Output of a DFT surrogate for possibly hypothetical materials (not first-principles results)

With ML-r²SCAN+rVV10, we obtain for ordered Mg₀.₇₅Cd₀.₂₅Br₂ in R-3m a ΔH_f of -1.55 eV atom⁻¹. Calculations on a Na₃MgCl₈(010) slab in C222 with ML-DFT (r2SCAN) yield a γ_surf of 0.12 J/m^2. With ML-DFT (r2SCAN), we obtain for NaLiS₃ in P-1 (remark: without LO-TO splitting) a highest optical phonon frequency at Γ of 482 1/cm. With ML-r²SCAN+rVV10, we obtain for Pb₂(HF₂)(AsF₆)F₂ in I4₁/a an estimated E_gap of 5.27 eV. Calculations on a Fe₅In₂Si(103) slab in I4/mmm with ML-DFT (r2SCAN) yield a work function φ of 4.27 eV. With ML-DFT (r2SCAN), we obtain for Ca3Pt2Zn2Al4 in P-3m1 a modulus of elasticity in shear of 26.6 GPa. Calculations on zirconium in silver at 600 K with ML-DFT (r2SCAN) yield a ΔG_seg at grain boundaries of -0.14 eV. With ML-r²SCAN+rVV10, we obtain for PbZrO₃(001) grown on BaZnOS(010) (remark: this method failed a lab check) a work of separation of 0.71 J/m^2. With ML-r²SCAN with HSE06 band edges, we obtain for a vacancy on the C sublattice in CGa in P2₁3 (remark: further charges may be stable) a transition level ε(0/-) measured from the VBM of 1.15 eV. Calculations on Na6Ga3CuGe2 in R-3m with ML-r²SCAN+rVV10 yield a K_0 of 31.0 GPa. With ML-GW (G0W0 from r²SCAN), we obtain for CdIn₂P₂S in C2/m an estimated E_gap of 1.55 eV. Calculations on an YPt₅Ga₂(001) slab in I4/mmm with ML-DFT (r2SCAN) yield a γ_surf of 1.30 J/m^2.